* 1L BiOBr in contact with Hf(10$\bar{1}$0): ML-r2SCAN+rVV10 unrelaxed work of separation W$_{sep}$ 1.06 J/m²